Crystal & Space group & Case & Functional & Remark & Result \\
\hline
PuCaCl$_{6}$ & R-3, #148 & - & ML-r2SCAN+U+rVV10 & - & electron effective mass m* 24 m₀ \\
Ca$_{2}$Si$_{5}$N$_{8}$ & Cc, #9 & - & ML-DFT (r2SCAN) & - & total (electronic + ionic) dielectric constant 11 \\
Rh$_{2}$CaO$_{4}$ & Fd-3m, #227 & (100) face, from the bulk band edges & ML-hybrid DFT (HSE06) & - & VBM depth below vacuum 4.9 eV \\
Ga2Se3 & R-3c & (10-11) surface & ML-DFT (r2SCAN) & - & surface formation energy 0.2 J m-2 \\
ScAs$_{2}$PO$_{8}$ & Cm, #8 & O$_{\mathrm{i}}$ center & ML-r2SCAN with HSE06 band edges & further charges may be stable & transition level ε(0/−) measured from the VBM 2.4 eV \\
amorphous SiO2/HfO2 with an oxide layer of 75% Nd and 25% Lu & - & - & ML-DFT (r2SCAN) & a learned potential made the glass; this method failed a lab check; the HfO2 is largely crystalline & threshold voltage shift -0.50 V \\
GaSb$_{0.5625}$As$_{0.4375}$/GaSb$_{0.3125}$As$_{0.6875}$ heterostructure, pseudomorphic on GaSb(001) & - & - & ML-HSE06+SOC & this method failed a lab check & valence band offset ΔE$_{v}$ (positive if lower in GaAs$_{0.6875}$Sb$_{0.3125}$) 0.0 eV \\
amorphous 60TeO$_{2}$–40ZrO$_{2}$ (mol%) & - & - & ML-DFT (r2SCAN) & a learned potential made the glass & static relative permittivity ε$_{r}$ 18 \\
BiNaCs & I4/mmm, #139 & - & ML-DFT (r2SCAN) & - & predicted VBM–CBM gap 0.0 eV \\
RbVO$_{2}$(TeO$_{4}$)·3H$_{2}$O & P2$_{1}$, #4 & - & ML-DFT (r2SCAN) & - & electron effective mass m* 4 m₀ \\
crystalline W3Ti on amorphous Al2O3 with 2 O/nm² between them & - & - & ML-DFT (r2SCAN) & a learned potential made the glass; this method failed a lab check & eWF 4.2 eV \\
VPd$_{3}$ on 4H-SiC(0001) & - & - & ML-r2SCAN with HSE06 band edges & this method failed a lab check & Schottky barrier Φ$_{n}$ 1.6 eV \\
La in the Ru matrix (T = 750 K) & - & - & ML-DFT (r2SCAN) & - & Gibbs free energy of grain boundary segregation -1.6 eV \\
Th$_{2}$N$_{2}$S & P-3m1, #164 & - & ML-DFT (r2SCAN) & - & electronic dielectric constant 7.1 \\
Mg$_{2}$Ca$_{7}$N$_{6}$ & C2/m, #12 & - & ML-r2SCAN, quasi-harmonic to first order & - & mean linear thermal expansion coefficient at 300 K from r2SCAN 12 ×10⁻⁶ K⁻¹ \\
ScSiSbPt$_{4}$Rh$_{2}$ & I-4, #82 & (112) face & ML-DFT (r2SCAN) & - & surface formation energy 1.5 J m-2 \\
Fe & P6$_{3}$/mmc, #194 & isolated Ir solute atom & ML-DFT (r2SCAN) & - & heat of solution ΔH$_{sol}$ from the pure element -0.4 eV \\
Rh$_{4}$W$_{3}$Al$_{4}$NaO$_{27}$ & Pc, #7 & - & ML-DFT (r2SCAN) & - & bulk modulus B$_{0}$ 115 GPa \\
K3Bi2Mg4As3Se4 & P-3m1 & (01-14) surface & ML-DFT (r2SCAN) & - & VBM depth below vacuum 4.1 eV \\
Co2TiGe & Fm-3m & neutral Ti vacancy, Ti-rich & ML-DFT (r2SCAN) & - & E$_{f}$ 2.7 eV \\
ErAs(100)/Ag$_{5}$PS$_{4}$(010) [Cmc2$_{1}$] & - & - & ML-r2SCAN+rVV10 with HSE06 band edges & this method failed a lab check; 4f levels left out & Schottky barrier Φ$_{n}$ 0.5 eV \\
TlRbS$_{5}$ & Cm, #8 & - & ML-r2SCAN+rVV10 & - & formation energy from the elements -0.5 eV per atom \\
fcc Pd & - & isolated Ti solute atom & ML-DFT (r2SCAN) & - & heat of solution ΔH$_{sol}$ from the pure element -3.2 eV \\
V$_{2}$Mn$_{4}$TiNa$_{12}$O$_{18}$ & P2$_{1}$/c, #14 & - & ML-hybrid DFT (HSE06) & - & predicted VBM–CBM gap 2.2 eV \\